Estimated by a model fitted to DFT

With estimated r²SCAN+rVV10, we obtain for Pa-3 MgTe2 (110) grown on P21/m ZrS3 (001) a work of separation of 0.21 J/m².